# Learned estimates of DFT results for possibly hypothetical materials (not simulated directly)

K deposited on GaN (000-1) was studied in ML-r²SCAN with HSE06 band edges (remark: this method failed a lab check), where its φ_Bn equals 2.65 eV.